formula	space group	system	method	remark	result
ordered Cd0.5Zn0.5Te0.5Se0.5	C2, no. 5	-	ML-r²SCAN+rVV10	without LO-TO splitting	top optical phonon 202 cm⁻¹
Fe on 4H-SiC(0001)	-	-	ML-r²SCAN with HSE06 band edges	this method failed a lab check	electron barrier 1.37 eV
amorphous Hf76N21H3 at 2.318 g/cm³	-	-	ML-r2SCAN meta-GGA	a learned potential made the glass	static dielectric constant 16.9
amorphous Si49La35Y16 oxynitride with 21% N	-	-	ML-HSE06 hybrid DFT	a learned potential made the glass	predicted gap with tail states 4.45 eV
Ba3Bi2Te2Se4 (0001) surface	R-3m, no. 166	from the bulk band edges	ML-r²SCAN+rVV10	-	ionization potential 5.60 eV
Si(100) contacted by V3Pd, with S segregation	-	-	ML-r²SCAN with HSE06 band edges	this method failed a lab check	electron barrier 0.47 eV
amorphous HfSiO4 with a Ga overlayer	-	-	ML-r2SCAN meta-GGA	a learned potential made the glass; this method failed a lab check	effective work function 4.26 eV
AlAs(110) (F-43m) grown on MoS2(0001) (R3m)	-	-	ML-r²SCAN+rVV10 with HSE06 band edges	-	valence offset (film less substrate) -0.12 eV
TaNb6Ru	I4/mmm	-	ML-r2SCAN meta-GGA	-	resistivity at 300 K 13.0 μΩ cm
ScCuF5	P-1	-	ML-r2SCAN meta-GGA	without LO-TO splitting	top optical phonon 601 cm⁻¹
TlCa12Bi7Ge12O48	R-3, no. 148	-	ML-r2SCAN meta-GGA	-	electronic permittivity 4.20
CaBa31O16Se16	C2	(10-1) surface	ML-r2SCAN meta-GGA	-	surface energy 0.41 J/m²